Surrogate-model predictions

elemental silicon, H-Cu pair (H_i–Cu_i) | surrogate HSE06 hybrid DFT | binding energy (> 0 is attractive) for Cu_i⁺ + H_i⁺ ⇌ (Cu_i–H_i)²⁺ -0.21 eV
cubic scandium sesquioxide, Si-La pair (Si_O–La_Sc) | ML-estimated HSE06 hybrid DFT | binding energy (> 0 is attractive) for La_Sc⁰ + Si_O²⁺ ⇌ (La_Sc–Si_O)²⁺ 0.69 eV
zircon-type ZrSiO4, F-Mo pair (F_i–Mo_Zr) | estimated HSE06 hybrid DFT | binding energy (> 0 is attractive) for Mo_Zr²⁺ + F_i⁰ ⇌ (Mo_Zr–F_i)²⁺ -0.03 eV
corundum (aluminum(III) oxide), Co-In pair (Co_i–In_Al) | ML-estimated HSE06 hybrid DFT | binding energy (> 0 is attractive) for In_Al²⁻ + Co_i⁻ ⇌ (In_Al–Co_i)³⁻ 0.57 eV
orthorhombic disilicon dinitride oxide (space group Cmc21), Se-I pair (Se_N–I_O) | ML-HSE06 hybrid DFT | binding energy (> 0 is attractive) for I_O⁻ + Se_N⁻ ⇌ (I_O–Se_N)²⁻ -0.13 eV
magnesium monoxide, N-Hf pair (N_O–Hf_Mg) | ML-estimated HSE06 hybrid DFT | binding energy (> 0 is attractive) for EF = Ev + Eg/2 1.79 eV
gallium mononitride, Ga-Li pair (Ga_i–Li_Ga) | ML-predicted HSE06 hybrid DFT | binding energy (> 0 is attractive) for n-type limit, EF = Ec 3.19 eV
indium monophosphide, vanadium in an interstitial position adjacent to Be in an interstitial position | ML-estimated HSE06 hybrid DFT | binding energy (> 0 is attractive) for EF = Ev + Eg/2 -0.16 eV